Values estimated by a neural network for possibly hypothetical materials (not simulated directly)

When the (110) surface of CSc6TiO12 in P-1 is calculated with ML-r²SCAN, the surface formation energy is 1.02 J m-2. When Zr2Hf in Pnma is calculated with ML-r²SCAN, the enthalpy of formation is 0.04 eV atom⁻¹.